Machine-learning estimates, not calculations

## P63/mcm Zr5Al3C(10-10) on Pm-3m Ti3AlC(110)
ML-r²SCAN+rVV10 results
work of separation per unit area: 3.53 J/m2

## AlP (110)/PbI2 (0001)
ML-r²SCAN+rVV10 results
work of separation per unit area: 0.2 J/m2

## ZrNi3 (10-10)/Nb3B2 (111)
ML-r²SCAN+rVV10 results
work of separation per unit area: 5.09 J/m2

## Ni3Sn4 (001)/ZrCoBi (100)
ML-r²SCAN+rVV10 results
remark: this method failed a lab check: work of separation
work of separation per unit area: 2.2 J/m2

## LiOH (001)/MoSe2 (0001)
ML-r²SCAN+rVV10 results
work of separation per unit area: 0.21 J/m2

## K3As (10-10)/K3Sb (0001)
ML-r²SCAN+rVV10 results
work of separation per unit area: 0.46 J/m2

## P63/mmc Ru(10-11) on Pm-3m ScAl3(111)
ML-r²SCAN+rVV10 results
work of separation per unit area: 4.76 J/m2

## hexagonal NbN (10-10)/Si3Ge (210) [diamond structure (310)]
ML-r²SCAN+rVV10 results
remark: this method failed a lab check: work of separation
work of separation per unit area: 1.5 J/m2

## Cr (111)/ZrSi (010)
ML-r²SCAN+rVV10 results
work of separation per unit area: 3.08 J/m2

## YSb (100)/Ni3Se2 (10-11)
ML-r²SCAN+rVV10 results
work of separation per unit area: 1.34 J/m2

## ThO2 (110)/Na2O (110)
ML-r²SCAN+rVV10 results
work of separation per unit area: 2.01 J/m2

## Zr2Si (101)/TiSi2 (010) (Cmcm)
ML-r²SCAN+rVV10 results
work of separation per unit area: 3.34 J/m2

## Tc (0001)/TiSi (210)
ML-r²SCAN+rVV10 results
work of separation per unit area: 4.24 J/m2

## PdGa (100)/ScSi (001)
ML-r²SCAN+rVV10 results
work of separation per unit area: 2.34 J/m2

## Nb4N5 (100)/NdTe (100)
ML-r²SCAN+rVV10 results
work of separation per unit area: 1.87 J/m2

## SiC2N4 (110)/LaTaO4 (001)
ML-r²SCAN+rVV10 results
work of separation per unit area: 0.77 J/m2

## Fd-3m LiZn(100) on P6/mmm BaAg5(0001)
ML-r²SCAN+rVV10 results
work of separation per unit area: 1.79 J/m2

## I4/m Ba2CaWO6(110) on Pbcm CaNb2O4(100)
ML-r²SCAN+rVV10 results
work of separation per unit area: 1.55 J/m2

## SrHCl (001)/AgLaOS (001)
ML-r²SCAN+rVV10 results
work of separation per unit area: 0.51 J/m2

## P63/mmc Ti(10-11) on Fm-3m NaBr(100)
ML-r²SCAN+rVV10 results
remark: this method failed a lab check: work of separation
work of separation per unit area: 0.55 J/m2

## YPt2 (100)/Mo3Ga (100)
ML-r²SCAN+rVV10 results
work of separation per unit area: 3.71 J/m2

## In (001)/Au (110)
ML-r²SCAN+rVV10 results
work of separation per unit area: 2.14 J/m2

## P63/mmc AuSn(10-10) on Pnma SrRuO3(010)
ML-r²SCAN+rVV10 results
work of separation per unit area: 1.39 J/m2

## Pm-3m HoTl(111) on Pbcm TlF(001)
ML-r²SCAN+rVV10 results
remark: this method failed a lab check: work of separation
work of separation per unit area: 1.72 J/m2

## Fm-3m Ir(111) on P63/mmc Co(0001)
ML-r²SCAN+rVV10 results
work of separation per unit area: 4.83 J/m2

## Sb (0001)/MgB2 (10-11)
ML-r²SCAN+rVV10 results
work of separation per unit area: 0.85 J/m2

## PdHg (101)/In (101)
ML-r²SCAN+rVV10 results
work of separation per unit area: 1.72 J/m2

## film of Sb (0001) on orthorhombic perovskite-structured LaScO3 (100)
ML-r²SCAN+rVV10 results
remark: this method failed a lab check: a work of adhesion's change between two substrates
interface separation energy: 0.44 J/m2

## YRh2 (100)/Pd4Se (001)
ML-r²SCAN+rVV10 results
work of separation per unit area: 4.49 J/m2

## Cu3Al (100)/Ni3B (010)
ML-r²SCAN+rVV10 results
work of separation per unit area: 4.32 J/m2

## cubic GeTe (100)/SiC (110) (F-43m)
ML-r²SCAN+rVV10 results
work of separation per unit area: 1.57 J/m2

## TiN (100)/Ti2O (01-11)
ML-r²SCAN+rVV10 results
work of separation per unit area: 2.39 J/m2